AlI3·6H2O (R-3c) | ML-r2SCAN+rVV10 | hole effective mass 4 m_e
I6H4Au2Cl6N2O2 (C2/c) | ML-r2SCAN+rVV10 | hole effective mass 2.0 m_e
C4H8N2MgO6 (#14) | ML-r2SCAN+U+rVV10 | hole effective mass 8 m_e
BeBi4O8 (#2) | ML-r2SCAN meta-GGA | hole effective mass 1.9 m_e
Fr3TiF7 (P4/mbm) | ML-r2SCAN meta-GGA | hole effective mass 3 m_e
Li2Zn2GeI7Cl (P1) | ML-r2SCAN+rVV10 | hole effective mass 1.6 m_e
Ga2SiS (P-4m2) | ML-r2SCAN+rVV10 | hole effective mass 0.4 m_e
Al2SrO4 (#40) | ML-r2SCAN meta-GGA | hole effective mass 2.8 m_e
PtDyF7 (#14) | ML-r2SCAN meta-GGA | hole effective mass 10 m_e
Sr2ClO5 (#5) | ML-r2SCAN meta-GGA | hole effective mass 8 m_e
C6H19N7O4 (#2) | ML-r2SCAN+rVV10 | hole effective mass 10 m_e
BiN18Cl5F28 (#160) | ML-r2SCAN+rVV10 | hole effective mass 23 m_e
Cd(PO3)(OH)·H2O (#61) | ML-r2SCAN+rVV10 | hole effective mass 7 m_e
Sn3Mg2O8 (#12) | ML-r2SCAN meta-GGA | hole effective mass 4 m_e
Li4P2Se6 (#12) | ML-r2SCAN+rVV10 | hole effective mass 1.0 m_e
Ta3AcO9 (#14) | ML-r2SCAN meta-GGA | hole effective mass 4 m_e
Mg5TeS4 (I4/mmm) | ML-r2SCAN meta-GGA | hole effective mass 0.8 m_e
C9H10NO9Tb (#2) | ML-r2SCAN meta-GGA | hole effective mass 12 m_e
C12H18B4 (C2) | ML-r2SCAN+rVV10 | hole effective mass 6 m_e
Cd4Nb3O11(NbO3) (P-1) | ML-r2SCAN meta-GGA | hole effective mass 4 m_e
RuPdCuRbSe6S (#11) | ML-r2SCAN+rVV10 | hole effective mass 1.5 m_e
Tl2NpBaRb2Cs2Te6 (#148) | ML-r2SCAN+rVV10 | hole effective mass 1.5 m_e
CaNiSi2O6 (C2/c) | ML-r2SCAN+U | hole effective mass 7 m_e
HgCuSCl (#55) | ML-r2SCAN meta-GGA | hole effective mass 1.9 m_e